Crystal & Space group & Case & Theory & Remark & Result \\
\hline
Pt(111) on NaTaO3(001) (orthorhombic perovskite structure) & - & - & ML-r²SCAN+rVV10 with HSE06 band edges & - & Φ$_{Bn}$ 0.95 eV \\
La2Sc10Pd3Rh9 & Pmm2 & (100) surface & ML-DFT-r2SCAN & - & surface formation energy 1.33 J m⁻² \\
In0.6875Ga0.3125As0.75P0.25/In0.25Ga0.75As0.1875Sb0.8125 on InP(001) & - & - & ML-HSE06+SOC & this method failed a lab check & CBO (In$_{0.25}$Ga$_{0.75}$As$_{0.1875}$Sb$_{0.8125}$ relative to In$_{0.6875}$Ga$_{0.3125}$As$_{0.75}$P$_{0.25}$) 0.55 eV \\
Ce$_{2}$GeAt$_{2}$ & P$\bar{3}$m1 & - & ML-r²SCAN, quasi-harmonic to first order & - & average linear CTE at 300 K (r2SCAN) 16.7 ppm/°C \\
KAsF$_{4}$ & Pmmn & - & ML-DFT-r2SCAN & - & effective mass of holes 6.5 m₀ \\
Mo$_{4}$Cr$_{4}$Tc$_{4}$Si$_{23}$ & P1 & Cr vacancy, in the growth environment that most promotes this defect & ML-r²SCAN with HSE06 band edges & further charges may be stable & midgap formation energy 1.67 eV \\
amorphous Si86Ta14 oxynitride with 19% N & - & - & an ML model of a learned potential & - & ρ$_{mass}$ 3.17 g cm⁻³ \\
Mg$_{2}$Ti(CN$_{2}$)N$_{2}$ & Pm & - & ML-DFT-HSE06 & - & predicted band-gap energy 2.21 eV \\
FrNa$_{4}$Ca$_{4}$(AsO$_{4}$)$_{4}$F & P1 & - & ML-r²SCAN, quasi-harmonic to first order & - & average linear CTE at 300 K (r2SCAN) 17.5 ppm/°C \\
La$_{8}$CuZn$_{2}$ & C2/m & - & ML-DFT-r2SCAN & - & bulk modulus K 33.3 GPa \\
PrTeI & Pmmn & H at an interstitial site & an ML model of the study of a defect (r²SCAN+rVV10, against HSE06's band edges) & further charges may be stable & E$_{form}$ (mid-gap Fermi level, growth conditions favoring the defect) 1.68 eV \\
MgGeB2O6 & Pmmn & - & ML-DFT-HSE06 & - & predicted band-gap energy 6.17 eV \\
InAs0.8125P0.1875/In0.625Ga0.375As0.8125Sb0.1875 on InP(001) & - & - & ML-HSE06+SOC & this method failed a lab check & CBO (In$_{0.625}$Ga$_{0.375}$As$_{0.8125}$Sb$_{0.1875}$ relative to InAs$_{0.8125}$P$_{0.1875}$) 0.05 eV \\
InGaP (In content 12.5%)/InP heterojunction, (001) orientation, at the in-plane lattice constant of In$_{0.1875}$Ga$_{0.8125}$P & - & - & ML-HSE06+SOC & this method failed a lab check & CBO (InP relative to In$_{0.125}$Ga$_{0.875}$P) -0.44 eV \\
NbRh3Al2 & P-3m1 & (01-15) surface & ML-DFT-r2SCAN & - & energy of hydrogen adsorption with the regularized-restored SCAN (r²SCAN) functional -0.73 eV \\
NiHf$_{2}$O$_{6}$ & P321 & - & ML-r²SCAN+U & - & predicted band-gap energy 1.57 eV \\
MgAgAu14 & P4/mmm & - & ML-DFT-r2SCAN & - & bulk modulus K 146 GPa \\
GaAs0.625P0.375/AlAs on GaAs(110) & - & - & ML-HSE06+SOC & this method failed a lab check & VBO (GaAs$_{0.625}$P$_{0.375}$ relative to AlAs) 0.46 eV \\
CuPdO$_{2}$ & I4$_{1}$/amd & - & ML-r²SCAN+U+rVV10 & - & effective mass of holes 1.93 m₀ \\
PbTiO$_{3}$(100) (Pm$\bar{3}$m)/Rb$_{3}$AuO(100) (Pm$\bar{3}$m) & - & - & ML-r²SCAN+rVV10 with HSE06 band edges & - & VBO (PbTiO$_{3}$ relative to Rb$_{3}$AuO) -1.12 eV \\
AgCaF$_{3}$ & P2$_{1}$/c & (11$\bar{1}$) face & ML-r²SCAN+U+rVV10 & - & ionization energy 6.15 eV \\
Y2ScGe & Fm-3m & - & ML-DFT-r2SCAN & - & plasma energy ħω_p 2.73 eV \\
Sr$_{3}$Hf$_{4}$Ge$_{2}$Ir$_{9}$ & P$\bar{1}$ & (11$\bar{2}$) face & ML-DFT-r2SCAN & - & E$_{vac}$ − E$_{F}$ 3.62 eV \\
Cu$_{2}$AlCrO$_{4}$ & P$\bar{3}$m1 & (0001) face & ML-DFT-r2SCAN & - & surface formation energy 1.74 J m⁻² \\
NaNi$_{2}$ScS$_{4}$ & Cmmm & (021) face & ML-RPBE & - & DFT (RPBE) adsorption energy for H* 0.16 eV \\
Sc$_{4}$Pb$_{4}$Se & C2/m & (001) face & ML-r²SCAN+rVV10 & - & E$_{vac}$ − E$_{F}$ 4.24 eV \\
NiSi$_{2}$(110) contact to single-layer GaS & - & - & ML-r²SCAN+rVV10 with HSE06 band edges & this method failed a lab check & Φ$_{Bn}$ 1.08 eV \\
MgRuSb & F$\bar{4}$3m & (100) face & ML-RPBE & - & DFT (RPBE) adsorption energy for N* 0.17 eV \\
amorphous silicon-boron-carbon-nitrogen (52 at.% Si, 22 at.% B, 19 at.% C and 7 at.% N, 2.042 g/cc) & - & - & ML-r²SCAN+rVV10 & a learned potential made the glass & Young's modulus (Y) 115 GPa \\
BaDyGa$_{3}$O$_{7}$ & Cmm2 & - & ML-DFT-r2SCAN & - & effective mass of electrons 0.39 m₀ \\
C$_{16}$H$_{12}$N$_{4}$Se$_{4}$Zn & C2/c & - & ML-r²SCAN+rVV10 & - & predicted band-gap energy 2.25 eV \\
HfTi7 & Im-3m & (211) surface & ML-DFT-r2SCAN & - & surface formation energy 1.95 J m⁻² \\